At the ML-DFT (r2SCAN) level, O₈P₂SnSr (space group No. 12) shows a rigidity modulus of 47.6 GPa.